Approximate values: calculated results with some random noise added.

The binding energy E_b (positive if bound) for Al_Si⁻ + Mg_Si⁻ ⇌ (Al_Si–Mg_Si)²⁻ for a magnesium-on-silicon substitution neighboring an aluminum-on-silicon substitution in β-silicon nitride (P6₃/m), according to approximate HSE06 hybrid DFT, is -0.41 eV.
Turning to Ge on Al's site next to a vacancy of N in wurtzite AlN (P63mc), the approximate r2SCAN meta-GGA binding energy E_b (positive if bound) for Ge_Al⁻ + Vac_N⁻ ⇌ (Ge_Al–Vac_N)²⁻ amounts to 2.7 eV.
For the binding energy E_b (positive if bound) for S_O⁰ + Vac_O⁻ ⇌ (S_O–Vac_O)⁻ for an oxygen vacancy defect neighboring a sulfur-on-oxygen substitution in α-quartz silica (P3₂21), the approximate PBE0 value is about 0.82 eV.
[approximate r2SCAN meta-GGA] The binding energy E_b (positive if bound) for Al_La⁰ + N_O⁵⁺ ⇌ (Al_La–N_O)⁵⁺ for Al on La's site next to N on O's site in hexagonal La2O3 (P-3m1) (remark: Al_La–N_O(+5) may not be converged; the host may rearrange around N_O(+5); N_O(+5) may not be converged) is 1.30 eV.
As for an yttrium-on-hafnium substitution neighboring a strontium-on-hafnium substitution in monoclinic hafnium oxide, the binding energy E_b (positive if bound) for E_F at the CBM with approximate HSE06 hybrid DFT comes out at about -0.21 eV.
In the approximate HSE06 hybrid DFT description of a gallium-on-arsenic antisite neighboring a boron-on-gallium substitution in zinc-blende gallium arsenide (F-43m) (remark: B_Ga–Ga_As can rearrange into a lower defect), the binding energy E_b (positive if bound) for B_Ga⁰ + Ga_As⁺ ⇌ (B_Ga–Ga_As)⁺ is 0.55 eV.
